These calculated values have been blurred a little, so none is exact

According to approximate HSE06, the La-C pair (La_Hf–C_O) in HfO2 (space group Pca21) has a binding energy (> 0 is attractive) for Fermi energy at mid-gap of 1.2 eV. At the approximate HSE06 level, Mg on Si's site next to N on O's site in alpha-quartz SiO2 (space group P3221) (remark: Mg_Si–N_O can rearrange into a lower defect; the host may rearrange around Mg_Si(0)) shows a binding energy (> 0 is attractive) for Mg_Si^× + N_O^× ⇌ (Mg_Si–N_O)^× of 2.75 eV. According to approximate HSE06, the Si-C pair (Si_Ga–C_As) in zinc-blende GaAs (space group F-43m) has a binding energy (> 0 is attractive) for C_As′ + Si_Ga^• ⇌ (C_As–Si_Ga)^× of 0.33 eV. According to approximate HSE06, C on O's site next to C on O's site in α-Al2O3 (space group R-3c) (remark: a level of C_O–C_O may be missing) has a binding energy (> 0 is attractive) for C_O^× + C_O^• ⇌ (C_O–C_O)^• of 4.97 eV. According to approximate HSE06, the H-vacancy pair (H_i–V_Si) in zinc-blende SiGe (space group F-43m) (an ordered alloy) has a binding energy (> 0 is attractive) for V_Si^× + H_i′ ⇌ (V_Si–H_i)′ of 2.47 eV. According to approximate HSE06, Zn on In's site next to Zn on In's site in bixbyite In2O3 (space group Ia-3) (remark: the host may rearrange around Zn_In–Zn_In(+2); the host may rearrange around Zn_In(+1)) has a binding energy (> 0 is attractive) for Zn_In^• + Zn_In^• ⇌ (Zn_In–Zn_In)^•• of 1.09 eV. At the approximate HSE06 level, the Si-Si pair (Si_Ga–Si_Ga) in zinc-blende GaP (space group F-43m) shows a binding energy (> 0 is attractive) for neutral pair from neutral constituents of 0.38 eV. At the approximate HSE06 level, Mg on Ga's site next to P on N's site in wurtzite GaN (space group P63mc) (remark: Mg_Ga–P_N(+5) may not be converged; Mg_Ga–P_N can rearrange into a lower defect) shows a binding energy (> 0 is attractive) for Mg_Ga^× + P_N^• + 4 h⁺ ⇌ (Mg_Ga–P_N)^••••• of 3.9 eV. At the approximate HSE06 level, Se on S's site next to a vacancy of S in 2H-MoS2 (space group P63/mmc) shows a binding energy (> 0 is attractive) for Fermi energy at the valence band edge of 0.28 eV. According to approximate HSE06, Y on Zr's site next to Y on Zr's site in ZrSiO4 (space group I41/amd) has a binding energy (> 0 is attractive) for Y_Zr^× + Y_Zr^× ⇌ (Y_Zr–Y_Zr)^× of 0.25 eV. According to approximate HSE06, the C-Zn pair (C_i–Zn_Si) in c-Si (remark: Zn_Si–C_i can rearrange into a lower defect) has a binding energy (> 0 is attractive) for Zn_Si′ + C_i^× ⇌ (Zn_Si–C_i)′ of 1.28 eV. At the approximate HSE06 level, Al on Ga's site next to S on O's site in beta-Ga2O3 (space group C2/m) shows a binding energy (> 0 is attractive) for neutral pair from neutral constituents of 0.36 eV. According to approximate HSE06, the vacancy-O pair (V_Se–O_Se) in 2H-WSe2 has a binding energy (> 0 is attractive) for O_Se^× + V_Se′ ⇌ (O_Se–V_Se)′ of 0.37 eV. According to approximate HSE06, Be on Ga's site next to Si on In's site in CuAu-I ordered InGaAs2 (space group P-4m2) (an ordered alloy) has a binding energy (> 0 is attractive) for neutral pair from neutral constituents of 1 eV. According to approximate HSE06, the As–vacancy pair (E center) (V_Ge–As_Ge) in diamond-cubic Ge has a binding energy (> 0 is attractive) for As_Ge^• + V_Ge′′ ⇌ (As_Ge–V_Ge)′ of 1.01 eV. At the approximate HSE06 level, the Zn-Cu pair (Zn_i–Cu_Zn) in wurtzite ZnO (space group P63mc) shows a binding energy (> 0 is attractive) for neutral pair from neutral constituents of 3.1 eV. According to approximate HSE06, Hf on Al's site next to interstitial N in wurtzite AlN (space group P63mc) has a binding energy (> 0 is attractive) for Hf_Al^• + N_i′ ⇌ (Hf_Al–N_i)^× of 1.72 eV. At the approximate HSE06 level, the vacancy-Sc pair (V_Mg–Sc_Mg) in MgO (space group Fm-3m) shows a binding energy (> 0 is attractive) for neutral pair from neutral constituents of 6.09 eV. According to approximate HSE06, Zn on Cu's site next to interstitial H in Cu2O (space group Pn-3m) has a binding energy (> 0 is attractive) for Fermi energy at the valence band edge of -0.12 eV. At the approximate HSE06 level, the La-Ge pair (La_Zr–Ge_Zr) in monoclinic ZrO2 (space group P21/c) shows a binding energy (> 0 is attractive) for Ge_Zr^× + La_Zr^× ⇌ (Ge_Zr–La_Zr)^× of 0.74 eV. At the approximate HSE06 level, As on B's site next to Be on B's site in cubic BAs (space group F-43m) shows a binding energy (> 0 is attractive) for Fermi energy at the conduction band edge of 0.44 eV. According to approximate HSE06, the F-vacancy pair (F_i–V_Si) in 4H-SiC (remark: v_Si–F_i can rearrange into a lower defect; v_Si can rearrange into a lower defect) has a binding energy (> 0 is attractive) for neutral pair from neutral constituents of 5.42 eV. According to approximate HSE06, the vacancy-Al pair (V_Ga–Al_Ga) in ZnGaInO4 (space group P2/m) (an ordered alloy) (remark: the host may rearrange around Al_Ga–v_Ga(0); Al_Ga–v_Ga can rearrange into a lower defect; the host may rearrange around v_Ga(0); v_Ga can rearrange into a lower defect) has a binding energy (> 0 is attractive) for neutral pair from neutral constituents of 0.08 eV. According to approximate HSE06, N on O's site next to interstitial H in rutile SnO2 (space group P42/mnm) (remark: N_O–H_i(+5) may not be converged; the host may rearrange around N_O–H_i(+5); N_O(+4) may not be converged; the host may rearrange around N_O(+4)) has a binding energy (> 0 is attractive) for N_O^•••• + H_i^• ⇌ (N_O–H_i)^••••• of -1.11 eV.